Machine-learning estimates, not calculations

[surrogate r2SCAN+rVV10] Im-3m V(100)/F-43m ZrCoBi(110) junction (remark: this method failed a lab check: work of separation): work of separation = 3 J/m^2
[surrogate r2SCAN+rVV10] P63/mmc La(0001)/P6/mmm HfB2(0001) junction: work of separation = 4.21 J/m^2
[surrogate r2SCAN+rVV10] P-3m1 SiTe2(01-11)/Fm-3m CoSi2(111) junction: work of separation = 1.16 J/m^2
[surrogate r2SCAN+rVV10] P63/mmc NbSe2(0001)/P63/mmc CuS(0001) junction: work of separation = 0.9 J/m^2
[surrogate r2SCAN+rVV10] interface between Nb(110) and BaO-terminated BaZrO3(001) (remark: this method failed a lab check: a work of adhesion's change between two substrates): work of separation = 1.05 J/m^2
[surrogate r2SCAN+rVV10] P6/mmm YCu5(0001)/P63/mmc Ru(10-11) junction: work of separation = 4.38 J/m^2
[surrogate r2SCAN+rVV10] Pm-3m ScPt3(111)/P42/mnm TiO2(100) junction (remark: this method failed a lab check: work of separation): work of separation = 1.08 J/m^2
[surrogate r2SCAN+rVV10] TiAl(101) on Ca-ended CaSnO3(010) (orthorhombic perovskite structure) (remark: this method failed a lab check: a work of adhesion's change between two substrates): work of separation = 1.54 J/m^2
[surrogate r2SCAN+rVV10] R-3m Ba3P2O8(0001)/Pnma YScO3(110) junction: work of separation = 1.25 J/m^2
[surrogate r2SCAN+rVV10] Pm-3m TmTl(111) on Fd-3m Si(111) (remark: this method failed a lab check: work of separation): work of separation = 2.52 J/m^2
[surrogate r2SCAN+rVV10] P213 FeSi(100) on F-43m YNiBi(100): work of separation = 3.09 J/m^2
[surrogate r2SCAN+rVV10] P4/mmm MnPt(001)/P63/mmc Ti(10-10) junction: work of separation = 4.57 J/m^2